monoclinic BaIn<sub>2</sub>O<sub>4</sub> (P2<sub>1</sub>/m), magnesium at the indium position, in the growth that favours it most / ML-r²SCAN with HSE06 band edges (remark: further charges may be stable) / formation energy for E<sub>F</sub> in the middle of the band gap 0.50 eV
tetragonal dibarium titanate (Ba<sub>2</sub>TiO<sub>4</sub>) (I4/mmm), barium self-interstitial, in the growth that favours it most / ML-r²SCAN with HSE06 band edges (remark: further charges may be stable) / formation energy for E<sub>F</sub> in the middle of the band gap 2.64 eV
cubic ordered Ga<sub>0.875</sub>Al<sub>0.125</sub>Sb (F-43m), hydrogen interstitial, in the growth that favours it most / ML-r²SCAN+rVV10 with HSE06 band edges (remark: further charges may be stable) / formation energy for E<sub>F</sub> in the middle of the band gap 1.94 eV
cubic cadmium(II) telluride (CdTe) (F-43m), sulfur interstitial / an ML model of the study of a defect (r²SCAN, against HSE06's band edges) (remark: further charges may be stable) / ΔE<sub>f</sub> of the defect at midgap under optimal growth conditions for its formation 1.66 eV